ML-DFT (r2SCAN) gives orthorhombic calcium zinc cadmium oxide Ca$_2$Zn$_3$Cd$_2$O$_7$ (space group Pmn2$_1$) (remark: without LO-TO splitting) a maximum zone-center phonon frequency (no LO-TO splitting) of 564 cm^-1.